Estimates, from a fitted model

ML-estimated specific resistance [μΩ·cm]
BiRhTb: 130
B0.52O0.48Rh3Sc: 48
NdPd2Sn: 90
P2Pd4Y: 100
As2Cr2Yb: 110
C2V3: 50
AgAuBe4 [P2/c, #13]: 14
AsTi3: 180
AuPt: 6.0
Bi2Sr: 73
Cs1.728Rb0.072Mo6Se6 [P6_3/m, #176]: 120
SmPt3Ge: 120
CeAl0.35Si1.65: 80
HfPTe: 100
Gd2Mn3Si5: 150
Ni2PSi: 41
AgNi2S2: 61
CeIn4N: 70
Cu4GdO8Sr2: 180
CMo: 20
As6Ca2Cd3Cu4: 71
Mn0.96Sr0.04As0.968 [P6_3/mmc, #194]: 210
Ag2Au: 2.4
CuP3Yb2 [Pnma, #62]: 150